Learned estimates of DFT results for materials that may not exist (not first-principles results)

- NbN (100) (Fm$\bar{3}$m) on top of N (100) (Fd$\bar{3}$m): ML-r2SCAN+rVV10 with HSE06 band edges (remark: this method failed a lab check) n-type SBH 3.16 eV
- NbAs (001) (I4$_1$md) on top of Ba$_2$ZnBi$_2$ (010) (Ibam): ML-r2SCAN+rVV10 with HSE06 band edges (remark: this method failed a lab check) n-type SBH 0.09 eV
- ZrH$_2$ (101) (I4/mmm) on top of AlInN$_2$ (010) (Pmc2$_1$) [wurtzite (10-10)], lattice match 2: ML-r2SCAN+rVV10 with HSE06 band edges (remark: this method failed a lab check) n-type SBH 0.48 eV
- Cu$_3$Al (100) (Pmmn) on top of ZrCoBi (110) (F$\bar{4}$3m): ML-r2SCAN+rVV10 with HSE06 band edges (remark: this method failed a lab check) n-type SBH 0.44 eV
- P63/mmc Ru(0001) on R32 Ga7Te10(01-12): ML-r2SCAN+rVV10 with HSE06 band edges (remark: this method failed a lab check) n-type SBH 0.79 eV
- Fm-3m CoSi2(111) on Fm-3m CaF2(110): ML-r2SCAN+rVV10 with HSE06 band edges (remark: this method failed a lab check) n-type SBH 3.30 eV
- Ni$_3$S$_2$ (01$\bar{1}$2) (R32) on top of Bi$_2$Te$_3$ (0001) (R$\bar{3}$m): ML-r2SCAN+rVV10 with HSE06 band edges (remark: this method failed a lab check) n-type SBH -0.65 eV
- Cr$_3$C (011) (Pnma) on top of Gd$_2$O$_3$ (110) (Ia$\bar{3}$): ML-r2SCAN+rVV10 with HSE06 band edges (remark: this method failed a lab check; 4f levels left out) n-type SBH 1.26 eV